# Approximate values from a learned model for real and hypothetical materials

Calculations on the Al0.125In0.875P/MgS heterojunction on In0.375Ga0.625As(001) with ML-HSE06 + SOC (remark: this method failed a lab check) yield a conduction band step from the first layer to the second layer of 0.7 eV. Calculations on Mg4VO5 (space group P21/c) with ML-r2SCAN+U yield an electron effective mass m* of 0.4 m₀. Calculations on a Li atom occupying a Be lattice site in Al4Be2O18Si5 (space group Cccm) (at the allowed chemical potentials that minimize its formation energy) with ML-r2SCAN with HSE06 band edges (remark: further charges may be stable) yield a defect formation energy with EF halfway between the VBM and CBM of 0.3 eV. Calculations on glassy Bi-Sb-Ge (19 at.% Sb and 5 at.% Ge, balance Bi) with ML-r2SCAN+rVV10 (remark: a learned potential made the glass) yield a formation energy E_f of 0.1 eV per atom. With ML-r2SCAN+U, we obtain for Cu3O5V (space group C2/m) an E_form of -1.3 eV per atom. Calculations on Te-In glass (5 at.% In, balance Te) with ML-r2SCAN+rVV10 (remark: a learned potential made the glass) yield an E of 20 GPa. With ML-r2SCAN with HSE06 band edges, we obtain for Tb on Ca's site in Ca2Ge (space group Pnma) (in the growth that favours it most) (remark: further charges may be stable) a defect formation energy with EF halfway between the VBM and CBM of 0.1 eV. With ML-r2SCAN, we obtain for a neutral Ru vacancy defect in GaRu (space group Pm-3m) (Ru-rich) a defect formation energy of 0.5 eV. With ML-r2SCAN+rVV10 with HSE06 band edges, we obtain for fluorite-structured SrF2(110) with a Pt3Sn(111) overlayer an n-type Schottky barrier height of 4.5 eV. Calculations on amorphous S20As17Te63 with an ML model of a learned potential yield a specific mass of 5.1 g/cc. Calculations on zinc tellurium gallium oxide glass (Te/(Zn+Te+Ga) = 0.33, Ga/(Zn+Te+Ga) = 0.16) with ML-r2SCAN+rVV10 (remark: a learned potential made the glass) yield an E of 65 GPa. With ML-r2SCAN+rVV10 with HSE06 band edges, we obtain for the SrMg2Sb2(0001)/Zn2SiO4(21-31) heterointerface a valence band step from the substrate to the film of 3.6 eV.